# ML estimates (not simulated directly)

Ni2IrGa (P4/mmm) by ML-DFT-r2SCAN -> shear modulus of elasticity 96 GPa
Sr3Ge2As4 (C2/c), Si-on-As substitution (Si_As) by ML-r2SCAN+rVV10 with HSE06 band edges (remark: further charges may be stable) -> (+1/0) CTL above the VBM 0.06 eV
MnRh/amorphous Al2O3 interface by ML-DFT-r2SCAN (remark: a learned potential made the glass) -> unrelaxed work of separation 1.53 J m⁻²
CaYPtZn (Amm2) by ML-DFT-PBEsol -> electrical resistivity at 300 K 33.0 μΩ·cm
AlMoO6 (P21/c), neutral O vacancy (V_O), O-rich conditions by ML-DFT-r2SCAN -> defect formation energy 0.65 eV
1L-MoTe2 in contact with Td-WTe2 by ML-r2SCAN+rVV10 with HSE06 band edges (remark: this method failed a lab check) -> n-type Schottky barrier height 0.97 eV
Sc3AsO7 (C2221) by ML-DFT-r2SCAN -> electronic dielectric constant 4.42
Ti5Ru4Si (P4/mmm) by ML-DFT-r2SCAN -> shear modulus of elasticity 103 GPa